{"formula": "orthorhombic AgC2N3", "sg": "Cmcm, No. 63", "case": "Ag vacancy", "xc": "ML-DFT-HSE06", "remark": "further charges may be stable", "(0/-) thermodynamic transition level above the valence band edge [eV]": 0.93}
{"formula": "monoclinic Ba8Ca4Ce14Pt7O40", "sg": "C2, No. 5", "case": "substitutional N impurity at the O site", "xc": "ML-r2SCAN with HSE06 band edges", "remark": "further charges may be stable", "(0/-) thermodynamic transition level above the valence band edge [eV]": 0.75}
{"formula": "monoclinic Bi2TeSe3S3", "sg": "Cm, No. 8", "case": "substitutional P impurity at the S site", "xc": "ML-DFT-HSE06", "remark": "further charges may be stable", "(0/-) thermodynamic transition level above the valence band edge [eV]": 0.15}
{"formula": "monoclinic MgTeO3", "sg": "C2/c, No. 15", "case": "substitutional Li impurity at the Mg site", "xc": "ML-r2SCAN with HSE06 band edges", "remark": "further charges may be stable", "(0/-) thermodynamic transition level above the valence band edge [eV]": 1.09}
{"formula": "hexagonal ScB3C3", "sg": "P-62m, No. 189", "case": "B vacancy", "xc": "ML-DFT-HSE06", "remark": "further charges may be stable", "(0/-) thermodynamic transition level above the valence band edge [eV]": 0.55}
{"formula": "Ag2In2TeSe3", "sg": "C2", "case": "Co on In's site", "xc": "ML-DFT-HSE06", "remark": "further charges may be stable", "(0/-) thermodynamic transition level above the valence band edge [eV]": 0.07}
{"formula": "wolframite-type ZnMoO4", "case": "substitutional Cl impurity at the O site", "xc": "ML-DFT-HSE06", "remark": "further charges may be stable", "(0/-) thermodynamic transition level above the valence band edge [eV]": 3.42}
{"formula": "tetragonal GeSe2", "sg": "I-42d, No. 122", "case": "substitutional N impurity at the Se site", "xc": "ML-r2SCAN+rVV10 with HSE06 band edges", "remark": "further charges may be stable", "(0/-) thermodynamic transition level above the valence band edge [eV]": 0.55}
{"formula": "stannite Cu2ZnSiSe4", "case": "Si antisite on the Zn site", "xc": "ML-r2SCAN with HSE06 band edges", "remark": "further charges may be stable", "(0/-) thermodynamic transition level above the valence band edge [eV]": 1.59}
{"formula": "tetragonal Ca3Ga2O6 (calcium gallium oxide)", "sg": "I4/mmm, No. 139", "case": "Ga antisite on the Ca site", "xc": "ML-DD-RSH-CAM", "remark": "further charges may be stable", "(0/-) thermodynamic transition level above the valence band edge [eV]": 4.61}
{"formula": "trigonal InGeO3", "sg": "P-31m, No. 162", "case": "substitutional N impurity at the O site", "xc": "ML-r2SCAN with HSE06 band edges", "remark": "further charges may be stable", "(0/-) thermodynamic transition level above the valence band edge [eV]": 1.76}
{"formula": "rhombohedral Sr2LaSbO6", "sg": "R-3, No. 148", "case": "substitutional Hf impurity at the La site", "xc": "ML-r2SCAN with HSE06 band edges", "remark": "further charges may be stable", "(0/-) thermodynamic transition level above the valence band edge [eV]": 4.61}